Approximate values from a learned model (not simulated directly).

Within ML-r²SCAN, Li3CuS2 (Ibam) is found to have an electronic dielectric permittivity εel (r2SCAN meta-GGA) of 4.65.
Cs3RbNb8F48 (I4/mmm) was studied in ML-r2SCAN+rVV10 and HSE06, where its high-frequency dielectric constant ε∞ equals 2.03.
CsBe2PuF8 (R32) was studied in ML-r²SCAN, where its high-frequency dielectric constant ε∞ equals 2.20.
Within ML-PBEsol+U, CaCrP2O7 (P2_1/c) is found to have a high-frequency dielectric constant ε∞ of 3.01.
Within ML-HSE06, AgYSe2 (P-3m1) is found to have a high-frequency dielectric constant ε∞ of 7.66.
CaMoO4 (Cmcm) was studied in ML-r²SCAN, where its high-frequency dielectric constant ε∞ equals 3.10.
Within ML-r2SCAN and PBEsol+U, ZnGaPS (Pmn2_1) is found to have a high-frequency dielectric constant ε∞ of 7.81.
K2SrCeSe4 (P2/m) was studied in ML-HSE06, where its high-frequency dielectric constant ε∞ equals 5.00.
C30H40S2 (Cmcm) was studied in ML-HSE06, where its high-frequency dielectric constant ε∞ equals 2.82.
TiAlTl4NO8 (C2/m) was studied in ML-HSE06, where its high-frequency dielectric constant ε∞ equals 5.52.
AgInAl4Te8 (C2) was studied in ML-r2SCAN and r2SCAN+rVV10, where its high-frequency dielectric constant ε∞ equals 7.90.
Within ML-HSE06, Y3Mg2Sb3O14 (R-3m) is found to have a high-frequency dielectric constant ε∞ of 3.60.
Within ML-HSE06, AcMg2TaN4 (Pmn2_1) is found to have a high-frequency dielectric constant ε∞ of 5.16.
Within ML-HSE06, Mg2YMoO6 (Pm) is found to have a high-frequency dielectric constant ε∞ of 4.33.
Within ML-HSE06, CsRb3Ta4O12 (C2/m) is found to have a high-frequency dielectric constant ε∞ of 3.33.
RbF (P63/mmc) was studied in ML-r²SCAN, where its electronic dielectric permittivity εel (r2SCAN meta-GGA) equals 2.05.
Within ML-HSEsol, Al4SiSe4 (I-4) is found to have a high-frequency dielectric constant ε∞ of 6.59.
Within ML-HSE06, Ca3Fe2O5Br2 (I4/mmm) is found to have a high-frequency dielectric constant ε∞ of 4.20.
Within ML-HSE06, YInSe2 (R3m) is found to have a high-frequency dielectric constant ε∞ of 8.3.
Cd2FeNbO6 (R3) was studied in ML-r²SCAN, where its high-frequency dielectric constant ε∞ equals 5.74.
Na2TiMoO6 (C2) was studied in ML-r2SCAN and HSE06, where its high-frequency dielectric constant ε∞ equals 3.72.
Y3Dy5O12 (Ia-3d) was studied in ML-HSE06, where its high-frequency dielectric constant ε∞ equals 3.60.
C16H14INO (P2_1) was studied in ML-HSE06, where its high-frequency dielectric constant ε∞ equals 3.02.
Within ML-r2SCAN+U and HSE06, Ca2TiO4 (P4_322) is found to have a high-frequency dielectric constant ε∞ of 3.66.